These calculated values have been blurred a little, so none is exact

With approximate HSE06, we obtain for the Be_Ga-In_Ga pair in β-Ga2O3 a 0/-1 charge-state transition energy above the VBM of 1.91 eV.
Calculations on the +1 state of diffusing Cu interstitials in BN (zinc-blende) with approximate HSE06 yield a migration barrier (in all three dimensions) of 0.93 eV.